Estimates for ideal, clean interfaces

| Formula | Theory | Remark | Work of separation [J/m²] |
|---|---|---|---|
| film of HfB12(111) on CdTe(111)B | ML-estimated r2SCAN+rVV10 | this method failed a lab check: work of separation | 1.12 |
| film of RuB2(100) on Mo5Si3(101) | ML-estimated r2SCAN+rVV10 | - | 4.34 |
| film of Ir(100) on MoP(0001) | ML-estimated r2SCAN+rVV10 | - | 6.63 |
| film of Ga2AsP(112) [zincblende (110)] on OsAl2(101) | ML-estimated r2SCAN+rVV10 | - | 1.97 |
| I4/m Ti4O5(001) on I4/mmm Sr4P2O(001) | ML-estimated r2SCAN+rVV10 | this method failed a lab check: work of separation | 1.44 |
| film of Ti2InN(0001) on ErMg(111) | ML-estimated r2SCAN+rVV10 | - | 3.29 |
| film of ZrMo2(100) on CsPbCl3(110) | ML-estimated r2SCAN+rVV10 | this method failed a lab check: work of separation | 1.45 |
| film of YB12(111) on InSb(111)A | ML-estimated r2SCAN+rVV10 | this method failed a lab check: work of separation | 1.74 |